These calculated values have been blurred a little, so none is exact.

Method: approximate HSE06 (VASP, unrelaxed, k points: 2); property: shift of the electron barrier; structure: C_Ge on the film side of the a-Ti₀.₅₀(Si,Ge)0.50/Si₀.₅Ge₀.₅ contact (sample 13, site 3, neighbors: 5 Ti + 1 Ge + 1 Si); value: -0.08 eV.
The value we adopt for the approximate DFT-HSE06 binding energy (positive if they attract) (between neutral defects) of a missing N atom adjacent to Sc on the Al site in AlN is 1.13 eV.
For a missing N atom adjacent to C on the N site in h-BN (remark: C_N–v_N(0) has rearranged away from the named sites; C_N–v_N(-1) has rearranged away from the named sites), we find the approximate DFT-r2SCAN transition level above valence band (0/-1) to be about 4.0 eV.
The approximate DFT-r2SCAN data give the migration barrier (along [0 0 1]) for Hf migration by the vacancy mechanism in SnO2 (P42/mnm, rutile, on Sn's site, paired with a vacancy of Sn, charge -4) (remark: r2SCAN's barrier changed by -0.36 eV from the smaller supercell to the larger, so it may not be converged in the cell's size) as about 3.06 eV.
System: Bi_Ge or Bi_Si at the Si₀.₇₅Ge₀.₂₅/Si(110) interface (0.6×10¹⁴/cm²) (remark: the alloy is an ordered stand-in); functional: approximate DFT-r2SCAN; segregation energy (from the interior of Si): 0.0 eV.
For reference, the approximate DFT-r2SCAN migration barrier (along [0 0 1]) for vacancy-mediated As diffusion on the N sublattice in orthorhombic Si₂N₂O (Cmc2₁, q=+1) (remark: The program warned of excitonic_instability at the lowest form or on the highest hop, so an electronic state may not be the lowest; At the highest saddle the closed shell isn't the lowest electronic state) is 4.41 eV.
Approximate r2SCAN+rVV10 work of separation for a film of rhombohedral BaTiO₃(112̄0) on rhombohedral Bi₂Se₃(0001): 0.46 J/m².
Our approximate DFT-r2SCAN estimate of the migration barrier (within the (0 0 1) plane) for diffusion of interstitial H in bulk 2H-MoS₂ (P6₃/mmc, q=-1) is about 0.29 eV.
Turning to B on Mg's site next to B on Mg's site in MgO (Fm-3m), the approximate DFT-HSE06 binding energy (positive if they attract) (between neutral defects) amounts to 4.5 eV.
Density functional theory with approximate r2SCAN+rVV10 with HSE06 band edges puts the conduction offset (film less substrate) for a film of cubic CeO₂(111) on hexagonal Li₃P(0001) at -0.9 eV.
Our approximate DFT-HSE06 estimate of the binding energy (positive if they attract) (between neutral defects) for Hf on the Al site adjacent to Hf on the Al site in AlN is 1.4 eV.
[approximate PBE0] The transition level above valence band (+1/-1) for F on the O site in hexagonal La₂O₃ is about 5.4 eV.
For the hole barrier of a monoclinic MoTe₂(001) contact to rhombohedral CuRhO₂(101̄4) (remark: this method failed a lab check: a barrier's change between two metals on one substrate), approximate r2SCAN+rVV10 with HSE06 band edges yields 0.95 eV.
The approximate LDA (Quantum ESPRESSO, on a learned potential's structure) value of the segregation energy per defect for a Σ5(310) grain boundary in Mo with O at interstitial site 1, C at interstitial site 3 and substitutional C at the tight site is -1.73 eV.
The approximate DFT-r2SCAN value of the upper bound on the migration barrier (in all three dimensions) for diffusion of interstitial F in rutile SnO₂ (P4₂/mnm, q=+1) is about 1.30 eV.
The electron barrier from the lower sheet into the upper for LaOBr on ZrNCl, according to approximate r2SCAN+rVV10 with HSE06 band edges, is about 2.08 eV.
For reference, the approximate r2SCAN (Ansatz, on a learned potential's structure, coarse mesh) segregation energy per defect for a Σ7(123) grain boundary in Cu with S in hole 3 and C for its tight atom, in a 2-fold cell is about -0.86 eV.
